ML-r²SCAN gives CsEuTaS4 (P21/m) an electronic permittivity by r2SCAN of 4.76.
ML-r²SCAN+rVV10 gives the Sn(101)/ML BiOBr junction a unrelaxed work of separation of 0.26 J/m².
ML-r²SCAN gives PaH (Cmme) a shear modulus of 42.1 GPa.
ML-r²SCAN predicts that S3Se3 (R3) has an electronic permittivity by r2SCAN of 6.07.